Estimates for ideal, clean interfaces

AgAlS₂(110) (I4̄2d) covered by ZnGeP₂(110) (I4̄2d)
functional: surrogate r2SCAN+rVV10
work of separation: 0.97 J/m²